Surrogate-model predictions

Crystal, Theory, Remark, Work of separation [J m-2]
CoSi2(111) covered by YbHg(111), ML-r2SCAN+rVV10, -, 2.26
Te2SO7(010) covered by IrGe(011), ML-r2SCAN+rVV10, this method failed a lab check: work of separation, 0.32